Predictions of a model fitted to DFT for materials that may not exist (not calculations):

When a (001)-oriented tetragonal CaMg$_2$Sb$_2$ surface (I4/mmm, tetragonal) is calculated with ML-r2SCAN+rVV10, the predicted gap at face is 0.66 eV. When the (11-20) surface of Cs4OsO6 (R-3c) is calculated with ML-r²SCAN, the predicted gap at face is 1.76 eV. We ran ML-r2SCAN+rVV10 on the (010) surface of SrCu2SnSe4 (I222) and found that its predicted gap at face is 0.32 eV. We ran ML-r²SCAN on a (11$\bar{2}$0)-oriented rhombohedral Cd$_7$Pd(BO$_3$)$_6$ surface (R$\bar{3}$, rhombohedral) and found that its predicted gap at face is 1.33 eV. We ran ML-r²SCAN on a (001)-oriented tetragonal ZnSnAs$_2$ surface (I$\bar{4}$2d, tetragonal) and found that its predicted gap at face is 0.35 eV. We ran ML-r²SCAN on a (010)-oriented orthorhombic CaTa$_2$O$_6$ surface (Pbcn, orthorhombic) and found that its predicted gap at face is 4.49 eV. We ran ML-r²SCAN on a (102)-oriented tetragonal Tl$_2$HgSiTe$_4$ surface (I$\bar{4}$2m, tetragonal) and found that its predicted gap at face is 0.55 eV. When a (110)-oriented orthorhombic Ca$_2$Mg$_2$InNO$_4$ surface (Imm2, orthorhombic) is calculated with ML-r²SCAN, the predicted gap at face is 1.24 eV. We ran ML-r2SCAN+U on a (11$\bar{1}$)-oriented monoclinic Sr$_3$CrFe$_3$OsO$_{13}$ surface (Cm, monoclinic) and found that its predicted gap at face is 0.45 eV. When a (010)-oriented triclinic Ga$_7$ScO$_{12}$ surface (P$\bar{1}$, triclinic) is calculated with ML-r²SCAN, the predicted gap at face is 2.90 eV. When a (10$\bar{1}$)-oriented monoclinic Rb$_4$Co$_2$O$_5$ surface (C2/c, monoclinic) is calculated with ML-r2SCAN+U, the predicted gap at face is 1.95 eV. We ran ML-r²SCAN on the (100) surface of Mg2PN3 (Cmc21) and found that its predicted gap at face is 3.03 eV.